# Neural-network predictions for known or invented materials (not calculations)

crystal & space group & theory & remark & result \\
\hline
ML WS$_2$/Cu(111) & - & ML-r²SCAN+rVV10 & - & unrelaxed work of separation W$_{sep}$ 0.83 J m-2 \\
Si(110) with a Rh$_2$Sn overlayer, with S segregated at the interface & - & ML-r²SCAN with HSE06 band edges & this method failed a lab check & Φ$_{Bn}$ 0.50 eV \\
Y$_2$Zn$_6$Ge$_3$ & #189 & ML-r²SCAN & - & unscreened plasma frequency 1.98 eV \\
Ba$_3$MgTe$_4$ & #215 & ML-r²SCAN+rVV10 & - & Tr(κ$_L$)/3 of the isotopically pure material at 300 K (BTE, r2SCAN functional) 1.05 W/(m·K) \\